Calculated results with some random noise added

approximate HSE06 run on GaN, Cr_i carrying total charge +3, wurtzite, unpaired electrons: 3 finished: energy barrier for diffusion (excluding formation) (within the (0 0 1) plane) = 1.82 eV
approximate HSE06 run on zinc-blende GaP, N atom at an interstitial site [0], unpaired electrons: 1 finished: migration barrier (in all three dimensions) = 1.77 eV
approximate HSE06 run on Al2O3 (space group R-3c), Ga interstitial carrying total charge +3, corundum finished: activation energy for migration (in all three dimensions) = 2.78 eV
approximate r2SCAN run on Cu (space group Fm-3m), Zn_Cu–V_Cu pair, fcc finished: kinetic barrier to long-range diffusion (in all three dimensions) = 0.93 eV
approximate HSE06 run on TiO2 (space group I41/amd), Br migration by the interstitial mechanism, anatase, charge +1 finished: migration barrier (in all three dimensions) = 0.67 eV
approximate HSE06 run on Si (space group Fd-3m), W migration by the interstitial mechanism, diamond-cubic, charge +1, unpaired electrons: 1 (remark: If the spin changes on the way, to 3 unpaired electrons, the barrier in r2SCAN could be as low as 2.05 eV; If the spin changes on the way, to 3 unpaired electrons, the barrier in HSE06 could be as low as 1.92 eV) finished: diffusion barrier (in all three dimensions) = 1.99 eV
approximate r2SCAN run on ZnSe (space group F-43m), tantalum migration by the interstitial mechanism, zinc-blende, charge +2, unpaired electrons: 3 (remark: If the spin changes on the way, to 1 unpaired electrons, the barrier in r2SCAN could be as low as 1.30 eV) finished: rate-limiting migration barrier (in all three dimensions) = 2.05 eV
approximate r2SCAN run on La2O3 (space group P-3m1), -2 state of the Hf_La–V_La complex, hexagonal finished: rate-limiting migration barrier (within the (0 0 1) plane) = 1.5 eV
approximate r2SCAN run on quartz-type GeO2, +2 state of interstitial Pt finished: activation energy for migration (along [0 0 1]) = 1.22 eV
approximate r2SCAN run on fluorite CaF2, interstitially diffusing S in charge state -2 (remark: r2SCAN's barrier changed by -0.87 eV from the smaller supercell to the larger, so it may not be converged in the cell's size; In r2SCAN a form with the displaced host atom further from the guest, or the host further rearranged, lies up to 0.8 eV below the lowest compact form; The lowest form's or the saddle's largest moves, in the smaller cell and then in HSE06, add up to over 0.8 Å, so HSE06's value is less sure) finished: kinetic barrier to long-range diffusion (within the (1 1 1) plane) = 0.31 eV
approximate r2SCAN run on MgO, interstitially diffusing Al in charge state +3, rock-salt finished: hopping barrier for long-range diffusion (in all three dimensions) = 0.89 eV
approximate HSE06 run on zinc-blende BAs, O_int [0] finished: migration barrier (in all three dimensions) = 2.71 eV